Machine-learning estimates, not calculations

| Crystal | Space group | Case | Functional | Result |
|---|---|---|---|---|
| 2H-WS2 | P63/mmc | one F atom in place of a host S atom as a nearest neighbour of Ti at a site normally held by W | estimated HSE06 | binding energy of the complex formed via F_S(+1) + Ti_W(-2) → F_S–Ti_W(-1) 1.78 eV |
| rutile GeO2 | P42/mnm | Zr on Ge's site next to interstitial O | ML-HSE06 | neutral binding energy 0.55 eV |
| 2H-WSe2 | P63/mmc | complex of an extra H atom between lattice sites and the Ti_W substitutional defect at nearest-neighbour separation | ML-HSE06 | binding energy for Ti_W(-1) + H_i(+1) → Ti_W–H_i(0) 0.65 eV |
| α-GaN | - | complex of a beryllium interstitial and a Li_i interstitial | ML-predicted HSE06 | binding energy at E_F = the conduction band's bottom -0.13 eV |
| 4H-SiC | - | H interstitial directly beside Ge substituting for Si | ML-HSE06 | neutral-state association energy 0.01 eV |
| alpha-Al2O3 | R-3c | Be on Al's site next to interstitial H | estimated HSE06 | binding energy, neutral complex from neutral partners 6.12 eV |
| monoclinic HfO2 | - | complex of a Cu interstitial and an O atom at an interstitial site | surrogate HSE06 | binding energy (positive if they attract) (Cu_i(+1) + O_i(-2) → Cu_i–O_i(-1)) 0.92 eV |
| zinc-blende GaAs | F-43m | complex of substitutional Ag on the Ga sublattice and Cu replacing a Ga atom | estimated HSE06 | binding energy in the neutral charge state 0.3 eV |